Machine-learning estimates, not calculations

{"compound": "HfZrO4", "space_group": "No. 7", "system": "complex formed by O-site As and Hf-site La, an ordered alloy", "method": "surrogate HSE06", "association energy for (As_O-La_Hf)^0 from As_O^1+ + La_Hf^1- (energy cost of separating the pair) [eV]": 0.59}
{"compound": "InGaZnO4", "space_group": "P2/m", "system": "Cd on Ga's site next to Sn on Zn's site, an ordered alloy", "method": "estimated HSE06", "remark": "shallow levels aren't counted", "transition level ε(1+/2+) measured from the VBM [eV]": 0.02}
{"compound": "hexagonal GeO2", "system": "complex formed by a Ge monovacancy and the Fe interstitial", "method": "ML-estimated HSE06", "association energy for (V_Ge-Fe_i)^2- from V_Ge^2- + Fe_i^0 (energy cost of separating the pair) [eV]": 4.19}
{"compound": "hexagonal La2O3", "space_group": "No. 164", "system": "complex formed by La-site Al and O-site Se", "method": "ML-predicted HSE06", "remark": "shallow levels aren't counted", "transition level ε(2+/4+) measured from the VBM [eV]": 1.25}
{"compound": "wurtzite ZnO", "space_group": "P63mc", "system": "Cd on Zn's site next to S on O's site", "method": "ML-predicted HSE06", "association energy for (Cd_Zn-S_O)^0 from Cd_Zn^0 + S_O^0 (energy cost of separating the pair) [eV]": -0.04}
{"compound": "β-Ga2O3", "space_group": "C2/m", "system": "Ge on Ga's site next to W on Ga's site", "method": "ML-estimated HSE06", "remark": "shallow levels aren't counted", "transition level ε(3+/4+) measured down from the CBM [eV]": 2.69}
{"compound": "3C-GaP", "system": "complex formed by Ga-site Fe and Ga-site In", "method": "surrogate HSE06", "association energy for (Fe_Ga-In_Ga)^0 from Fe_Ga^0 + In_Ga^0 (energy cost of separating the pair) [eV]": 0.07}
{"compound": "ZnTe", "space_group": "F-43m", "system": "interstitial Cu next to interstitial H", "method": "ML-predicted HSE06", "association energy for p-type limit, EF = Ev (energy cost of separating the pair) [eV]": -0.15}
{"compound": "bixbyite Sc2O3", "system": "diffusion of interstitial Hf, charge state +2", "method": "ML-estimated HSE06", "migration barrier [eV]": 2.32}
{"compound": "WSe2", "space_group": "P63/mmc", "system": "Fe migration by the interstitial mechanism, bulk 2H, charge +2", "method": "ML-estimated r2SCAN", "migration barrier [eV]": 1.02}
{"compound": "sinoite (Si2N2O)", "system": "complex formed by an O monovacancy and the K interstitial", "method": "surrogate HSE06", "remark": "shallow levels aren't counted", "transition level ε(0/1+) measured from the VBM [eV]": 4.14}
{"compound": "4H-SiC", "system": "complex formed by Si-site Al and C-site Ta", "method": "ML-predicted HSE06", "remark": "shallow levels aren't counted", "donor ionization energy (0/1+) [eV]": 2.13}
{"compound": "alpha-Al2O3", "space_group": "R-3c", "system": "Ba on Al's site next to Ga on O's site", "method": "surrogate HSE06", "association energy for (Ba_Al-Ga_O)^1- from Ba_Al^1- + Ga_O^0 (energy cost of separating the pair) [eV]": 1.25}
{"compound": "bixbyite In2O3", "space_group": "Ia-3", "system": "As on O's site next to N on O's site", "method": "ML-estimated HSE06", "association energy for (As_O-N_O)^5+ from As_O^3+ + N_O^2+ (energy cost of separating the pair) [eV]": 1.27}
{"compound": "alpha-quartz SiO2", "system": "complex formed by Si-site Mg and O-site P", "method": "ML-predicted HSE06", "remark": "shallow levels aren't counted", "acceptor ionization energy (1-/0) [eV]": 4.3}
{"compound": "monoclinic HfO2", "system": "O-vacancy-assisted migration of O-site S, charge state -2", "method": "ML-predicted HSE06", "migration barrier [eV]": 3.45}